{"formula": "Bi0.5Y0.5ScO3/K0.5Ag0.5Ta0.5Sb0.5O3 on a (001) LSAT substrate", "xc": "an ML model of a dielectric-dependent hybrid + SOC", "remark": "this method failed a lab check", "conduction band lineup (second layer measured from the first layer) [eV]": -0.51}
{"formula": "orthorhombic WScB2(001)", "sg": "No. 38", "xc": "ML-r2SCAN meta-GGA", "surface energy σ [J/m^2]": 2.28}
{"formula": "cubic FeP", "sg": "No. 198", "case": "iron–phosphorus anti-site defect pair, charge: 0", "xc": "ML-r2SCAN meta-GGA", "formation energy of a close antisite pair [eV]": 4.30}
{"formula": "rhombohedral V4Y8Se9N3(01-18)", "sg": "No. 166", "xc": "ML-r2SCAN meta-GGA", "work function Φ [eV]": 3.27}
{"formula": "MgIr2 on InGaP2(001)", "xc": "ML-r2SCAN meta-GGA", "interfacial energy [J/m^2]": 0.29}
{"formula": "BaNb8O14", "sg": "Pbam", "case": "interstitial Te", "xc": "an ML model of the study of a defect (r²SCAN, against HSE06's band edges)", "remark": "further charges may be stable", "formation energy of the defect with the Fermi level at mid-gap, under growth conditions that favour it [eV]": 5.43}
{"formula": "rhombohedral YTbS3", "sg": "No. 166", "case": "yttrium vacancy (Vac_Y) diffusion, ion charge: 3, path: the easiest", "xc": "ML-HSE06 on a learned potential's paths", "activation energy for migration [eV]": 1.51}
{"formula": "AgTaO3/K0.5Na0.5Ta0.75Nb0.25O3 on a (001) BaTiO3 substrate", "xc": "an ML model of a dielectric-dependent hybrid + SOC", "remark": "this method failed a lab check", "valence band lineup (first layer measured from the second layer) [eV]": 0.55}
{"formula": "Bi3SbRu4Se4", "sg": "P-1", "xc": "ML-r2SCAN meta-GGA", "electronic part of the relative permittivity (ε_el)": 25.3}
{"formula": "tetragonal Bi6TlCa3NaBa24", "sg": "No. 99", "xc": "ML-r2SCAN meta-GGA", "shear modulus μ [GPa]": 8.6}
{"formula": "trigonal BiInCl6", "sg": "No. 143", "xc": "ML-r²SCAN+rVV10", "E_form [eV per atom]": -1.30}
{"formula": "crystalline HfVN2 on amorphous HfO2", "xc": "ML-r2SCAN meta-GGA", "remark": "a learned potential made the glass; this method failed a lab check", "metal gate effective work function [eV]": 3.52}
{"formula": "triclinic MoTi3N5(001)", "sg": "No. 2", "xc": "ML-r2SCAN meta-GGA", "surface energy σ [J/m^2]": 1.34}
{"formula": "monoclinic PbHgK3F9", "sg": "No. 8", "xc": "ML-HSE06 hybrid DFT", "electronic part of the relative permittivity (ε_el)": 2.21}
{"formula": "largely disordered HfLu electrode on HfO2, interfacial oxygen 2 nm⁻²", "xc": "ML-r2SCAN meta-GGA", "remark": "a learned potential made the glass", "unrelaxed work of separation [J/m^2]": 4.47}
{"formula": "tetragonal AlNaO2", "sg": "No. 122", "case": "Al_i center", "xc": "ML-r²SCAN with HSE06 band edges", "remark": "further charges may be stable", "(-1/0) CTL above the VBM [eV]": 5.85}
{"formula": "monoclinic BaPdSe2O6", "sg": "No. 15", "xc": "ML-r2SCAN meta-GGA", "remark": "without LO-TO splitting", "highest-frequency Γ mode without LO–TO splitting [cm⁻¹]": 838}
{"formula": "HfPd3 contact to Si(110), with Y segregated at the interface", "xc": "ML-r2SCAN meta-GGA", "interfacial energy [J/m^2]": 0.36}
{"formula": "HfTiNb4ZnRh", "sg": "P4/mmm", "xc": "ML-r2SCAN meta-GGA", "bulk modulus [GPa]": 161}
{"formula": "tetragonal Pt3Sc(101)", "sg": "No. 139", "xc": "ML-r2SCAN meta-GGA", "surface energy σ [J/m^2]": 2.16}
{"formula": "orthorhombic Zr8Sn7O32W", "sg": "No. 69", "xc": "ML-r²SCANh", "E_form [eV per atom]": -2.75}
{"formula": "NaSiON", "sg": "Pca21", "case": "(100) surface", "xc": "ML-r²SCAN+U", "ionization energy [eV]": 4.46}
{"formula": "TlCuNpO3", "sg": "Cmcm", "case": "(010) surface", "xc": "ML-r2SCAN meta-GGA", "surface energy σ [J/m^2]": 0.24}
{"formula": "MoRh3 contact to BAs(001)", "xc": "ML-r2SCAN meta-GGA", "interfacial energy [J/m^2]": 0.93}
{"formula": "Sc3HfC2", "sg": "P3m1", "xc": "ML-r2SCAN meta-GGA", "bulk modulus [GPa]": 96}
{"formula": "tetragonal CoSr2Si2O7", "sg": "No. 113", "xc": "ML-HSE06, on the structure from r²SCAN+U", "electronic part of the relative permittivity (ε_el)": 2.80}
{"formula": "amorphous In–Ge–Te–Se (19 at.% In, 31 at.% Ge, 23 at.% Te and 27 at.% Se)", "xc": "ML-r²SCAN+rVV10", "remark": "a learned potential made the glass", "density [g cm⁻³]": 5.46}
{"formula": "cubic Na6Fe3P4O16", "sg": "No. 220", "xc": "ML-r²SCAN+U, with HSE06's ε∞", "ε_s": 9.2}
{"formula": "orthorhombic InPd3As3(010)", "sg": "No. 29", "xc": "ML-r2SCAN meta-GGA", "work function Φ [eV]": 4.79}
{"formula": "NiTiO3(0001)/MgS(100) junction", "xc": "ML-r²SCAN+rVV10 with HSE06 band edges", "valence band lineup (film measured from the substrate) [eV]": -1.16}
{"formula": "orthorhombic Nb4NiB4Rh", "sg": "No. 65", "xc": "ML-r2SCAN meta-GGA", "bulk modulus [GPa]": 269}
{"formula": "monoclinic Fe8B2Ge(010)", "sg": "No. 12", "xc": "ML-r2SCAN meta-GGA", "work function Φ [eV]": 4.39}